Compound & Symmetry & Theory & Remark & Result \\
\hline
ErBi on diamond(111) & - & ML-r²SCAN with HSE06 band edges & this method failed a lab check; 4f levels left out & Schottky barrier height for electrons 4.05 eV \\
Rh(001)/MoB(110) (α-MoB type) interface & - & ML-r²SCAN+rVV10 & this method failed a lab check & interfacial cleavage energy 4.83 J/m2 \\
Ccce AuSn4(001) on P63/mmc GaSe(0001) & - & ML-r²SCAN+rVV10 with HSE06 band edges & this method failed a lab check & Schottky barrier height for electrons 0.57 eV \\
B$_{40}$Co$_{20}$Fe$_{40}$ glass & - & ML-r2SCAN & a learned potential made the glass & formation energy per atom -0.04 eV per atom \\
Mg$_2$Sn(111) (Fm$\bar{3}$m)/CaTiO$_3$(001) (Pnma) junction & - & ML-r²SCAN+rVV10 with HSE06 band edges & - & valence band offset ΔE$_v$ (positive if lower in the substrate) 3.98 eV \\
silver aluminum telluride & P2$_1$/c & ML-r²SCAN+rVV10 & - & effective mass of electrons 0.250 m₀ \\
Cu$_2$MnTi$_2$O$_8$ & Pmn2$_1$ & ML-r²SCAN+U+rVV10 & - & effective mass of holes 5.2 m₀ \\
Mo$_2$S$_3$/CdTe(001) & - & ML-r²SCAN with HSE06 band edges & this method failed a lab check & Schottky barrier height for electrons 0.56 eV \\
Na$_3$Ga$_3$Sn$_2$Pb$_4$N$_{12}$ & P2$_1$/c & ML-r2SCAN & - & modulus of rigidity 47.9 GPa \\
Ni$_{50}$Ir$_{37}$Al$_8$P$_5$ glass (at.%) & - & ML-r2SCAN & a learned potential made the glass & formation energy per atom -0.05 eV per atom \\
Nb$_2$Bi$_3$Se$_6$ & Fm$\bar{3}$m & ML-r²SCAN, quasi-harmonic to first order & - & mean linear thermal expansion coefficient at 300 K from r2SCAN 12.8 ppm/K \\
Na(110) on C(111) (diamond structure) & - & ML-r²SCAN+rVV10 with HSE06 band edges & - & Schottky barrier height for electrons 3.50 eV \\
amorphous Ge20Sb19Se61 & - & ML-r²SCAN with HSE06's shift & a learned potential made the glass; this method failed a lab check & estimated Tauc gap 1.50 eV \\
NaBr(100) (Fm$\bar{3}$m)/ZrO$_2$(100) (Pca2$_1$) junction & - & ML-r²SCAN+rVV10 with HSE06 band edges & - & valence band offset ΔE$_v$ (positive if lower in the substrate) 0.83 eV \\
SiO$_2$–B$_2$O$_3$–Al$_2$O$_3$ glass (81 mol% SiO$_2$, 16.1 mol% B$_2$O$_3$, 3 mol% Al$_2$O$_3$) & - & ML-r2SCAN & a learned potential made the glass & DC dielectric constant 3.74 \\
Li$_2$YAl$_3$Rh$_2$ & Amm2 & ML-r2SCAN & - & modulus of rigidity 43.5 GPa \\